Machine-learning estimates, not calculations

- cubic HoTl(110)/hexagonal YCuO2(10-10) interface: surrogate r2SCAN+rVV10 (remark: this method failed a lab check: work of separation) work of separation 1.52 J m-2
- TaN(10-10) (P-6m2)/tetragonal TiAl(101) interface: surrogate r2SCAN+rVV10 work of separation 3.08 J m-2
- tetragonal Zr2Ni(211)/α-W(110) interface: surrogate r2SCAN+rVV10 work of separation 5 J m-2
- delafossite PtCoO2(0001)/tetragonal InGaAs2(001) [zincblende (100)] interface: surrogate r2SCAN+rVV10 (remark: this method failed a lab check: work of separation) work of separation 3.49 J m-2
- tetragonal TeO2(101)/chalcopyrite CuBS2(103) interface: surrogate r2SCAN+rVV10 work of separation 0.56 J m-2
- bcc Cs(110)/tetragonal Ta2Ni(211) interface: surrogate r2SCAN+rVV10 work of separation 0.92 J m-2
- tetragonal Ta2Si(101)/face-centered cubic Ag(111) interface: surrogate r2SCAN+rVV10 work of separation 2.56 J m-2
- cubic TiW(100) [bcc (100)]/cubic Rb2TeCl6(100) interface: surrogate r2SCAN+rVV10 (remark: this method failed a lab check: work of separation) work of separation 0.58 J m-2
- Cmce P(010) on I4/mmm Ca4Sb2O(001): surrogate r2SCAN+rVV10 work of separation 0.49 J m-2
- I-42d CaGeN2(100) on I41/amd TiO2(101): surrogate r2SCAN+rVV10 work of separation 1.73 J m-2
- cubic Laves phase ZrW2(110)/tetragonal Cu2HgGeS4(110) interface: surrogate r2SCAN+rVV10 (remark: this method failed a lab check: work of separation) work of separation 3.54 J m-2
- hexagonal NiSb(10-10)/orthorhombic perovskite NaMgF3(010) interface: surrogate r2SCAN+rVV10 (remark: this method failed a lab check: work of separation) work of separation 0.25 J m-2
- tetragonal VNi3(112)/orthorhombic CaBr2(010) interface: surrogate r2SCAN+rVV10 (remark: this method failed a lab check: work of separation) work of separation 0.83 J m-2
- cubic ScF3(110)/tetragonal InGaP2(001) [zincblende (100)] interface: surrogate r2SCAN+rVV10 work of separation 0.46 J m-2
- cubic SrO(100)/tetragonal Sr2ZnN2(001) interface: surrogate r2SCAN+rVV10 work of separation 0.38 J m-2
- Pnma ZrPtGe(001) on F-43m ZnS(111)A: surrogate r2SCAN+rVV10 (remark: this method failed a lab check: work of separation) work of separation 1.75 J m-2
- P42/mnm RuO2(100) on P-62m Pt2Ge(10-10): surrogate r2SCAN+rVV10 work of separation 1.7 J m-2
- SnSe(010) (Cmcm)/PbFCl-type NdSF(001) interface: surrogate r2SCAN+rVV10 work of separation 0.36 J m-2
- cubic Mo3Ge(110)/tetragonal TiAl3(112) interface: surrogate r2SCAN+rVV10 work of separation 4.1 J m-2
- Re(0001)/TaSi2(10−11) interface: surrogate r2SCAN+rVV10 (remark: this method has passed no lab check, and failed one on pairs that react) work of separation 4.16 J m-2
- hexagonal Mo2GaC(0001)/monoclinic BiVO4(11-1) interface: surrogate r2SCAN+rVV10 (remark: this method failed a lab check: work of separation) work of separation 2.17 J m-2
- orthorhombic AgCu2PS4(010)/cubic PbS(111) interface: surrogate r2SCAN+rVV10 work of separation 0.31 J m-2
- bcc Li(110)/tetragonal PbClF(001) interface: surrogate r2SCAN+rVV10 (remark: this method failed a lab check: work of separation) work of separation 1.01 J m-2
- TaN(11-20) (P-62m)/tetragonal SnF4(001) interface: surrogate r2SCAN+rVV10 (remark: this method failed a lab check: work of separation) work of separation 0.32 J m-2
- hexagonal YB2(10-11)/trigonal MgAl2C2(0001) interface: surrogate r2SCAN+rVV10 (remark: this method failed a lab check: work of separation) work of separation 1.85 J m-2
- Fm-3m NbN(100) on Pna21 ZnCl2(010): surrogate r2SCAN+rVV10 (remark: this method failed a lab check: work of separation) work of separation 0.9 J m-2
- I4/mcm Ir3Si(101) on R-3 NiTiO3(10-11): surrogate r2SCAN+rVV10 (remark: this method failed a lab check: work of separation) work of separation 1.9 J m-2
- cubic Laves phase HfMo2(111)/rhombohedral Te4O9(0001) interface: surrogate r2SCAN+rVV10 (remark: this method failed a lab check: work of separation) work of separation 5.92 J m-2
- orthorhombic SrSnO3(101)/cubic ZnSe(100) interface: surrogate r2SCAN+rVV10 work of separation 1.1 J m-2
- tetragonal Fe2B(101)/hexagonal MnSb(10-10) interface: surrogate r2SCAN+rVV10 work of separation 2.43 J m-2
- cubic NbO(100)/orthorhombic CaBr2(010) interface: surrogate r2SCAN+rVV10 (remark: this method failed a lab check: work of separation) work of separation 0.93 J m-2
- orthorhombic Y3GaO6(110)/cubic Ge(111) interface: surrogate r2SCAN+rVV10 work of separation 1.07 J m-2